# Surrogate-model predictions for real and hypothetical materials

ML-r2SCAN+D3 run on amorphous Ge0.45Se0.39In0.16 (remark: a learned potential made the glass) finished: predicted bandgap without tail states = 1.31 eV
an ML model of a learned potential run on amorphous Ta0.39Ge0.31Al0.19Ti0.11O2.1 finished: density ρ = 4.85 g/cm³
ML-r2SCAN+rVV10 run on amorphous Hf0.39W0.27Ta0.22Zr0.12O2.38 (remark: a learned potential made the glass) finished: energy of formation = -3.06 eV atom⁻¹
an ML model of a dielectric-dependent hybrid + spin-orbit coupling run on PbTi0.75Hf0.25O3/KNb0.25Ta0.75O3 heterostructure, coherently strained to (001)-oriented SrSnO3 (remark: this method failed a lab check) finished: CBO (KTa0.75Nb0.25O3 relative to PbHf0.25Ti0.75O3) = 0.01 eV
ML-r2SCAN run on Rh2TiCu6 [P6/mmm], neutral Rh vacancy, Rh-rich finished: formation enthalpy = 1.53 eV
ML-r2SCAN run on Tb3Mg11Ni3Au [Pm] finished: bulk resistivity at room temperature = 35.1 μΩ cm
ML-r2SCAN+rVV10 run on KTeRuSeO4F2 [P21/m] finished: effective mass of holes = 7.9 mₑ
ML-GW (G₀W₀@r2SCAN) run on BiSb3Te6 [Cm] finished: predicted electronic band gap = 0.53 eV